Task: estimate the ML-HSE06 result for H$_{20}$C$_{15}$ClO$_{3}$ (P$\bar{6}$).
Answer: optical dielectric constant 2.62

Q: What does ML-PBE0 give for BaCl$_{2}$ (barium dichloride) (I$\bar{4}$3m)?
A: The optical dielectric constant is 2.91.